Approximate values from a learned model for known or invented materials (not first-principles results).

Within ML-DFT-r2SCAN, rhombohedral B2 Ca1 S6 Sn1 (R$\bar{3}$, no. 148) (temperature: 300) is found to have a mean lattice thermal conductivity with one isotope of each element at 300 K by the Boltzmann equation in r2SCAN of 3.1 W/(m K).
SrCdSi2P4 (I-4) (at 300 K) was studied in ML-DFT-r2SCAN, where its isotopically pure lattice thermal conductivity equals 2.0 W/(m K).
rhombohedral Cs1 S2 Y1 (R$\bar{3}$m, no. 166) (temperature: 300) was studied in ML-r2SCAN+rVV10, where its mean lattice thermal conductivity with one isotope of each element at 300 K by the Boltzmann equation in r2SCAN equals 4 W/(m K).
Y2ScGaO6 (P21/c) (at 300 K) was studied in ML-DFT-r2SCAN, where its isotopically pure lattice thermal conductivity equals 5 W/(m K).
Within ML-DFT-r2SCAN, tetragonal As1 Ba1 Ca2 Cs1 Si1 (P4/nmm, no. 129) (temperature: 300) is found to have a mean lattice thermal conductivity with one isotope of each element at 300 K by the Boltzmann equation in r2SCAN of 1.7 W/(m K).
triclinic F12 K4 Mo2 O6 Ti1 (P$\bar{1}$, no. 2) (temp. 300 K) was studied in ML-r2SCAN+rVV10, where its isotopically pure lattice thermal conductivity equals 0.7 W/(m K).
Within ML-r2SCAN+rVV10, cubic Ga1 Pd1 Ta1 (F$\bar{4}$3m, no. 216) (temperature: 300) is found to have a mean lattice thermal conductivity with one isotope of each element at 300 K by the Boltzmann equation in r2SCAN of 28 W/(m K).
SrSnSeO6 (P312) (at 300 K) was studied in ML-DFT-r2SCAN, where its isotopically pure lattice thermal conductivity equals 8 W/(m K).
triclinic Be1 Br8 Cl8 Li12 Zn1 (P$\bar{1}$, no. 2) (temp. 300 K) was studied in ML-DFT-r2SCAN, where its isotopically pure lattice thermal conductivity equals 0.8 W/(m K).
Within ML-DFT-r2SCAN, rhombohedral B1 F3 (R$\bar{3}$c, no. 167) (temp. 300 K) is found to have an isotopically pure lattice thermal conductivity of 2.8 W/(m K).
orthorhombic Al2 Cr3 In1 O9 (Pna2$_1$, no. 33) (temp. 300 K) was studied in ML-DFT-r2SCAN, where its isotopically pure lattice thermal conductivity equals 11 W/(m K).
Within ML-DFT-r2SCAN, RbLiPdF6 (I41/amd) (temperature: 300) is found to have a mean lattice thermal conductivity with one isotope of each element at 300 K by the Boltzmann equation in r2SCAN of 1.1 W/(m K).
Within ML-r2SCAN+U+rVV10, rhombohedral Cl4 Cr1 In1 (R$\bar{3}$, no. 148) (temp. 300 K) is found to have an isotopically pure lattice thermal conductivity of 0.8 W/(m K).
Within ML-DFT-r2SCAN, K6ZrBi2CO16 (P2) (at 300 K) is found to have an isotopically pure lattice thermal conductivity of 0.9 W/(m K).
tetragonal Al1 Rb1 Te2 (I$\bar{4}$2d, no. 122) was studied in ML-DFT-r2SCAN, where its mean lattice thermal conductivity with one isotope of each element at 300 K by the Boltzmann equation in r2SCAN equals 0.6 W/(m K).
La2YScS6 (P21/c) was studied in ML-DFT-r2SCAN, where its mean lattice thermal conductivity with one isotope of each element at 300 K by the Boltzmann equation in r2SCAN equals 1.7 W/(m K).
monoclinic Lu2 Sc2 Se4 Te3 (C2/m, no. 12) (temperature: 300) was studied in ML-r2SCAN+rVV10, where its mean lattice thermal conductivity with one isotope of each element at 300 K by the Boltzmann equation in r2SCAN equals 2.7 W/(m K).
Within ML-r2SCAN+rVV10, Si8Se21S3 (Ibca) (at 300 K) is found to have an isotopically pure lattice thermal conductivity of 0.8 W/(m K).
Within ML-DFT-r2SCAN, triclinic C$_{10}$H$_{13}$NO$_3$ (P$\bar{1}$, no. 2) is found to have a mean lattice thermal conductivity with one isotope of each element at 300 K by the Boltzmann equation in r2SCAN of 1.6 W/(m K).
Within ML-DFT-r2SCAN, monoclinic ordered Sc$_2$Se$_{0.5}$S$_{2.5}$ (C2/m, no. 12) (temperature: 300) is found to have a mean lattice thermal conductivity with one isotope of each element at 300 K by the Boltzmann equation in r2SCAN of 5 W/(m K).
Within ML-r2SCAN+rVV10, hexagonal S1 Se1 W1 (P$\bar{6}$m2, no. 187) (temp. 300 K) is found to have an isotopically pure lattice thermal conductivity of 88 W/(m K).
Within ML-DFT-r2SCAN, tetragonal ordered Ba$_{0.5}$Ca$_{0.5}$CuO$_2$ (I$\bar{4}$2d, no. 122) (temp. 300 K) is found to have an isotopically pure lattice thermal conductivity of 3.1 W/(m K).
Within ML-r2SCAN+rVV10, ZnAsP (Pna21) (temperature: 300) is found to have a mean lattice thermal conductivity with one isotope of each element at 300 K by the Boltzmann equation in r2SCAN of 17 W/(m K).
tetragonal Ga2 Ge1 Mg1 P4 (I$\bar{4}$2m, no. 121) (temp. 300 K) was studied in ML-r2SCAN+rVV10, where its isotopically pure lattice thermal conductivity equals 35 W/(m K).
Tl2BiInS4 (R-3m) was studied in ML-r2SCAN+rVV10, where its mean lattice thermal conductivity with one isotope of each element at 300 K by the Boltzmann equation in r2SCAN equals 1.0 W/(m K).
Within ML-DFT-r2SCAN, rhombohedral Al12 Hg4 O19 S2 (R3m, no. 160) (temp. 300 K) is found to have an isotopically pure lattice thermal conductivity of 7 W/(m K).
Within ML-r2SCAN+rVV10, triclinic P10 Si7 Sr1 (P1, no. 1) is found to have a mean lattice thermal conductivity with one isotope of each element at 300 K by the Boltzmann equation in r2SCAN of 2.1 W/(m K).
Within ML-r2SCAN+rVV10, B2S3 (P-6c2) (at 300 K) is found to have an isotopically pure lattice thermal conductivity of 11 W/(m K).
Within ML-DFT-r2SCAN, triclinic Be1 P3 Re1 Si4 (P$\bar{1}$, no. 2) (temperature: 300) is found to have a mean lattice thermal conductivity with one isotope of each element at 300 K by the Boltzmann equation in r2SCAN of 44 W/(m K).
Zn2SiS4 (I-42m) was studied in ML-r2SCAN+rVV10, where its mean lattice thermal conductivity with one isotope of each element at 300 K by the Boltzmann equation in r2SCAN equals 13 W/(m K).
tetragonal Co3 S2 Se2 V1 (P4/nnc, no. 126) was studied in ML-r2SCAN+rVV10, where its mean lattice thermal conductivity with one isotope of each element at 300 K by the Boltzmann equation in r2SCAN equals 7 W/(m K).
triclinic B3 O6 Y1 (P1, no. 1) (temp. 300 K) was studied in ML-DFT-r2SCAN, where its isotopically pure lattice thermal conductivity equals 4 W/(m K).